Estimated by a model fitted to DFT

| Crystal | Case | Functional | Result |
|---|---|---|---|
| 4H-SiC | complex of Ga replacing a Si atom and Pd on the Si site | surrogate HSE06 | binding energy (positive if they attract) (Ga_Si(-1) + Pd_Si(-2) → Ga_Si–Pd_Si(-3)) -0.86 eV |
| monoclinic HfO2 | complex of Be at an interstitial site and Sn at a site normally held by Hf at nearest-neighbour separation | estimated HSE06 | binding energy (positive if they attract) (Fermi level at the conduction band's bottom) 0.2 eV |